Estimates for ideal, clean interfaces

compound & functional & remark & work of separation W$_{sep}$ [J m-2] \\
\hline
YbIn(110)/MgF$_2$(110) interface & ML-predicted r2SCAN+rVV10 & this method failed a lab check: work of separation & 0.91 \\
Fd-3m ZrW2(110) on Fm-3m Pt(110) & ML-predicted r2SCAN+rVV10 & - & 6.89 \\
K(111)/Rh(100) interface & ML-predicted r2SCAN+rVV10 & - & 1.46 \\
P4/mmm CoPt(100) on P3221 SiO2(10-10) & ML-predicted r2SCAN+rVV10 & this method failed a lab check: work of separation & 2.25 \\
Im-3m W(100) on P4/mbm Nb3B2(100) & ML-predicted r2SCAN+rVV10 & - & 6.56 \\
P6/mmm BaAg5(0001) on Pm-3m SrZrO3(100) & ML-predicted r2SCAN+rVV10 & this method failed a lab check: work of separation & 1.02 \\
Cu$_2$CdSiSe$_4$(010)/AgCd$_2$GaS$_4$(010) interface & ML-predicted r2SCAN+rVV10 & - & 0.81 \\
Hf$_5$Ge$_3$(10$\bar{1}$0)/ZrSi$_2$(010) interface & ML-predicted r2SCAN+rVV10 & - & 4.33 \\